Surrogate-model predictions

{"formula": "cubic La(111) grown on FePt(101)", "xc": "ML-predicted r2SCAN+rVV10", "work per unit area to separate the interface into two free surfaces [J m-2]": 3.4}
{"formula": "Pnma ZrPtGe(001) on Pm-3m Pd3Sn(110)", "xc": "ML-predicted r2SCAN+rVV10", "work per unit area to separate the interface into two free surfaces [J m-2]": 3.3}
{"formula": "WN(10-10) grown on WS2(0001)", "xc": "ML-predicted r2SCAN+rVV10", "remark": "this method failed a lab check: work of separation", "work per unit area to separate the interface into two free surfaces [J m-2]": 0.45}
{"formula": "Co(0001)/SiO2(111) (α-cristobalite structure) interface", "xc": "ML-predicted r2SCAN+rVV10", "remark": "this method failed a lab check: a work of adhesion's change between two substrates", "reversible work per unit area to separate the interface into two free surfaces [J m-2]": 0.92}
{"formula": "Pd3Sn(100) grown on YbSi2(11-20)", "xc": "ML-predicted r2SCAN+rVV10", "work per unit area to separate the interface into two free surfaces [J m-2]": 3.35}
{"formula": "Fm-3m La(111) on P63/mmc Sr(10-11)", "xc": "ML-predicted r2SCAN+rVV10", "work per unit area to separate the interface into two free surfaces [J m-2]": 1.1}
{"formula": "hexagonal NbN(10-10) grown on MoC(10-10)", "xc": "ML-predicted r2SCAN+rVV10", "work per unit area to separate the interface into two free surfaces [J m-2]": 3.09}
{"formula": "Pd3Sn(100) grown on Ag(111)", "xc": "ML-predicted r2SCAN+rVV10", "work per unit area to separate the interface into two free surfaces [J m-2]": 2.81}
{"formula": "P42/mnm TaO2(100) on R-3m Ba3V2O8(0001)", "xc": "ML-predicted r2SCAN+rVV10", "remark": "this method failed a lab check: work of separation", "work per unit area to separate the interface into two free surfaces [J m-2]": 0.45}
{"formula": "Zr(10-10) grown on Sr3BiN(110)", "xc": "ML-predicted r2SCAN+rVV10", "remark": "this method failed a lab check: work of separation", "work per unit area to separate the interface into two free surfaces [J m-2]": 1.2}
{"formula": "t-HfO2(101) grown on InN(0001)B", "xc": "ML-predicted r2SCAN+rVV10", "work per unit area to separate the interface into two free surfaces [J m-2]": 2.63}
{"formula": "P6322 Ni3N(10-11) on I4/mmm Rb2HgO2(001)", "xc": "ML-predicted r2SCAN+rVV10", "remark": "this method failed a lab check: work of separation", "work per unit area to separate the interface into two free surfaces [J m-2]": 0.49}
{"formula": "RhTe(10-10) grown on Cu3TaTe4(110)", "xc": "ML-predicted r2SCAN+rVV10", "remark": "this method failed a lab check: work of separation", "work per unit area to separate the interface into two free surfaces [J m-2]": 0.71}
{"formula": "CsAu(100) grown on AgCoO2(10-10)", "xc": "ML-predicted r2SCAN+rVV10", "work per unit area to separate the interface into two free surfaces [J m-2]": 0.83}
{"formula": "Re(10-10) grown on NaInSe2(10-14)", "xc": "ML-predicted r2SCAN+rVV10", "remark": "this method failed a lab check: work of separation", "work per unit area to separate the interface into two free surfaces [J m-2]": 1.91}
{"formula": "Cmcm NiB(010) on C2/c MgGeO3(110)", "xc": "ML-predicted r2SCAN+rVV10", "remark": "this method failed a lab check: work of separation", "work per unit area to separate the interface into two free surfaces [J m-2]": 0.68}
{"formula": "Pb(100) grown on Hf2Te(100)", "xc": "ML-predicted r2SCAN+rVV10", "work per unit area to separate the interface into two free surfaces [J m-2]": 1.24}
{"formula": "TaB2(10-12) grown on Ta2C(0001)", "xc": "ML-predicted r2SCAN+rVV10", "work per unit area to separate the interface into two free surfaces [J m-2]": 4.91}
{"formula": "Pd(001)/Ru-terminated RuSi(111) (caesium chloride structure) interface", "xc": "ML-predicted r2SCAN+rVV10", "remark": "this method has passed no lab check, and failed one on pairs that react", "reversible work per unit area to separate the interface into two free surfaces [J m-2]": 3.62}
{"formula": "Zn(0001)/CoSi(110) (FeSi structure) interface", "xc": "ML-predicted r2SCAN+rVV10", "remark": "this method has passed no lab check, and failed one on pairs that react", "reversible work per unit area to separate the interface into two free surfaces [J m-2]": 1.8}
{"formula": "NbO(100) grown on NbIr3(100)", "xc": "ML-predicted r2SCAN+rVV10", "work per unit area to separate the interface into two free surfaces [J m-2]": 5.4}
{"formula": "RuO2(100) grown on WSi2(110)", "xc": "ML-predicted r2SCAN+rVV10", "work per unit area to separate the interface into two free surfaces [J m-2]": 2.99}
{"formula": "P6/mmm VB2(10-11) on R-3m RbTbS2(10-14)", "xc": "ML-predicted r2SCAN+rVV10", "remark": "this method failed a lab check: work of separation", "work per unit area to separate the interface into two free surfaces [J m-2]": 0.84}
{"formula": "Pm-3m YZn(111) on P21/c Ag2SiS3(10-1)", "xc": "ML-predicted r2SCAN+rVV10", "remark": "this method failed a lab check: work of separation", "work per unit area to separate the interface into two free surfaces [J m-2]": 1.53}
{"formula": "P4/nmm LaSF(001) on Pnma AlO2H(100)", "xc": "ML-predicted r2SCAN+rVV10", "work per unit area to separate the interface into two free surfaces [J m-2]": 0.34}
{"formula": "V8N(100) grown on PdAs2(111)", "xc": "ML-predicted r2SCAN+rVV10", "work per unit area to separate the interface into two free surfaces [J m-2]": 3.78}
{"formula": "PtCoO2(0001) grown on NbGe2(10-11)", "xc": "ML-predicted r2SCAN+rVV10", "work per unit area to separate the interface into two free surfaces [J m-2]": 4.95}
{"formula": "CoSn(10-10) grown on ZnO(10-10)", "xc": "ML-predicted r2SCAN+rVV10", "remark": "this method failed a lab check: work of separation", "work per unit area to separate the interface into two free surfaces [J m-2]": 1.53}
{"formula": "Ti(10-11) grown on CaF2(111)", "xc": "ML-predicted r2SCAN+rVV10", "remark": "this method failed a lab check: work of separation", "work per unit area to separate the interface into two free surfaces [J m-2]": 0.94}
{"formula": "P-3m1 SrZn2P2(10-11) on Fm-3m NaF(100)", "xc": "ML-predicted r2SCAN+rVV10", "work per unit area to separate the interface into two free surfaces [J m-2]": 0.42}
{"formula": "CrB(111) grown on CaF2(111)", "xc": "ML-predicted r2SCAN+rVV10", "remark": "this method failed a lab check: work of separation", "work per unit area to separate the interface into two free surfaces [J m-2]": 0.54}
{"formula": "TiN(100) grown on YPo(100)", "xc": "ML-predicted r2SCAN+rVV10", "work per unit area to separate the interface into two free surfaces [J m-2]": 0.75}